Estimated by a model fitted to DFT

compound & symmetry & case & method & result \\
\hline
Ge & Fd-3m & Mg migration by the interstitial mechanism, diamond-cubic, charge 0 & estimated r2SCAN & diffusion barrier 1.14 eV \\
YF3 & - & -2 state of S in interstitial configuration, orthorhombic & surrogate r2SCAN & kinetic barrier to long-range diffusion 1.12 eV \\
zinc-blende CdTe & - & +5 state of Ta_i & ML-predicted HSE06 & long-range migration barrier 1.72 eV \\
Y2O3 & Ia-3 & interstitial Mn diffusion, bixbyite, charge 0 & ML-predicted HSE06 & long-range migration barrier 0.75 eV \\
SiO2 & P3221 & vacancy-mediated iodine diffusion, α-quartz, on O's site, paired with a vacancy of O, charge +3 & ML-estimated r2SCAN & activation energy for migration 3.79 eV \\
monoclinic ZrO2 & - & Pd atom at an interstitial site in the +1 charge state & ML-estimated r2SCAN & migration barrier 2.77 eV \\
SnO2 & - & Be(Sn) diffusing via V(Sn) with charge -6, rutile & surrogate HSE06 & migration energy 1.73 eV \\
Al2O3 & R-3c & +1 state of Nb interstitial, corundum & estimated r2SCAN & migration energy 3.26 eV \\
zinc-blende GaP & - & diffusing Ni interstitials in the +1 charge state & ML-HSE06 & hopping barrier for long-range diffusion 0.41 eV \\
HfSiO4 & I41/amd & migration of interstitial P, zircon-type, charge +1 & ML-predicted HSE06 & energy barrier for diffusion (excluding formation) 1.2 eV \\
diamond & - & Mo atom at an interstitial site carrying total charge +2 & ML-HSE06 & migration barrier 3.42 eV \\
TiO2 & P42/mnm & Mn migration by the interstitial mechanism, rutile, charge +3 & surrogate HSE06 & rate-limiting migration barrier 0.87 eV \\
HfO2 & P21/c & vacancy-mediated N diffusion, monoclinic, on O's site, paired with a vacancy of O, charge +1 & ML-estimated r2SCAN & migration barrier 2.25 eV \\
AlAs & F-43m & interstitially diffusing Ge [+2], zinc-blende & ML-r2SCAN & rate-limiting migration barrier 1.32 eV \\
InGaZnO4 & P2/m & Nb migration by the interstitial mechanism, ordered crystalline, charge +2 & ML-estimated r2SCAN & diffusion barrier 1.17 eV \\
fluorite CaF2 & - & Zr_Ca with a neighbouring V_Ca carrying total charge 0 & ML-r2SCAN & activation energy for migration 2.85 eV \\